Estimated by a model fitted to DFT

* Fm-3m Rh(111) on Pnma LaInO3(110): ML-estimated r2SCAN+rVV10 (remark: this method failed a lab check: work of separation) separation work 1.52 J/m2
* P-31m Ta2N(11-2-1)/Pnma LaGaO3(110): ML-estimated r2SCAN+rVV10 (remark: this method failed a lab check: work of separation) separation work 2.17 J/m2
* F-43m SiC(110)/Fm-3m Rb2Te(110): ML-estimated r2SCAN+rVV10 separation work 0.85 J/m2
* P6/mmm LaGa2(0001) on Pm-3m YB6(111): ML-estimated r2SCAN+rVV10 separation work 1.82 J/m2
* P63/mmc Mg(0001)/R-3 ScCl3(0001): ML-estimated r2SCAN+rVV10 (remark: this method failed a lab check: work of separation) separation work 0.13 J/m2
* Pm-3m Pd3Sn(111) on P6/mmm LaZn5(11-21): ML-estimated r2SCAN+rVV10 separation work 2.69 J/m2
* Fm-3m Ir(110)/R-3 CaSnO3(0001): ML-estimated r2SCAN+rVV10 (remark: this method failed a lab check: work of separation) separation work 1.21 J/m2
* Fd-3m C(110) on Fm-3m GeTe(110): ML-estimated r2SCAN+rVV10 separation work 3.14 J/m2
* Pm-3m MgAu(111)/P-3m1 Ni2In3(01-11): ML-estimated r2SCAN+rVV10 separation work 1.95 J/m2
* Fm-3m SrF2(110) on R-3m CaCN2(11-20): ML-estimated r2SCAN+rVV10 separation work 0.82 J/m2
* I4/mmm OsAl2(110)/F-43m GaAs(110): ML-estimated r2SCAN+rVV10 separation work 1.74 J/m2
* P4/mmm CoPt(001)/P63/mmc V2GaC(10-10): ML-estimated r2SCAN+rVV10 separation work 3.04 J/m2
* Pm-3m YMg(110)/I41md NbAs(103): ML-estimated r2SCAN+rVV10 separation work 2.5 J/m2
* Pm-3m NdHg(100) on Fm-3m PbSe(110): ML-estimated r2SCAN+rVV10 (remark: this method failed a lab check: work of separation) separation work 1.97 J/m2
* P63/mmc K3Bi(0001)/P63mc CdBr2(0001): ML-estimated r2SCAN+rVV10 separation work 0.29 J/m2
* P42/mnm CoF2(101) on Cmc21 Gd3GaO6(110): ML-estimated r2SCAN+rVV10 separation work 1.54 J/m2